Estimates, from a fitted model

For each compound: ML-estimated modulus of elasticity [GPa]; ML-estimated Debye temperature θ_D [K]; ML-estimated bulk modulus [GPa]; ML-estimated thermal conductivity [W/(m K)]; ML-estimated melting point [K]
Al1.18Cu1.82 (P63/mmc) | 149, 401, 124, 105, 1100
NbCoSb | 181, 342, 156, 10.4, 1800
Ti0.85Cr0.15C0.96 | 453, 877, 246, 23.3, 2800
Hf0.3Ta0.7C0.94 (Fm-3m) | 496, 577, 311, 37.6, 4000
Ta0.2Nb0.8C0.994 | 482, 727, 307, 50, 3700
Tm2MgGe2 | 140, 330, 81, 16.2, 1900
Cs4Cr21O25 | 140, 434, 104, 3.41, 2000
Yb4PdO7 | 162, 364, 154, 3.83, 2300
CaSm2O4 (Pnma) | 150, 403, 112, 2.29, 2300
Gd2MgSi2 | 133, 349, 77, 6.3, 1800
BGa2Ru (P63/mmc) | 218, 423, 148, 10.7, 1400
K12SrSn3IrO15 | 57, 303, 50.0, 1.52, 1200
Eu2S3 | 85, 264, 81, 1.92, 1800
Zr6V4S6.2Se0.8O3 | 175, 394, 137, 2.61, 1900
Pt3.6Rh0.4 | 184, 243, 271, 52, 1900
Ce(FeSn)2 | 97, 254, 79, 5.9, 1400
Zr3GeC2 | 282, 560, 177, 27.0, 2700
Sc6Ga2PtN8 | 272, 594, 192, 6.0, 2100
La0.29Ca0.71B6 | 288, 882, 167, 23.7, 2700
ZnMoN2 | 327, 567, 257, 17.8, 1800
Cr0.89Fe0.11 | 282, 572, 188, 12.3, 1800
Ga4Si3 | 110, 374, 74, 4.51, 720
Er0.1Y0.9 | 62, 225, 41.4, 9.5, 1600
Ti2Ca8Ge9O (Fm-3m) | 95, 334, 63, 1.68, 1500
Fe0.828V0.092O | 145, 465, 161, 3.40, 1600
Ca0.1Y0.9PO3 | 111, 469, 103, 3.60, 1600
Ti3V2C3O2 | 356, 723, 248, 16.8, 2500
Zr0.6La0.4S1.926 | 79, 292, 66, 1.28, 1700
SrMn2 | 56, 241, 45.3, 3.36, 1200
Ti0.9Sn0.1 | 132, 358, 108, 5.7, 1700
Cd0.92Al0.08O | 104, 322, 138, 4.65, 1600
Zr2Al0.06Bi0.94C | 174, 328, 132, 16.3, 2200